Estimates for ideal, clean interfaces

Ag (111) (Fm$\bar{3}$m)/CdSnAs$_2$ (110) (I$\bar{4}$2d)
functional: surrogate r2SCAN+rVV10
remark: this method failed a lab check: work of separation
W$_{sep}$: 1.22 J m-2